# Surrogate-model predictions for materials that may not exist (not simulated directly)

| Formula | Functional | Interface energy [J/m²] |
|---|---|---|
| AuSn/AlN(10$\bar{1}$0) Schottky junction | ML-DFT (r2SCAN) | 1.89 |
| FeB$_4$/GaP(001) Schottky junction | ML-DFT (r2SCAN) | 1.71 |
| Zr5Pb3 on ZnO(0001) | ML-DFT (r2SCAN) | -2.69 |
| Ta$_2$Co/GaN(0001) Schottky junction | ML-DFT (r2SCAN) | 0.94 |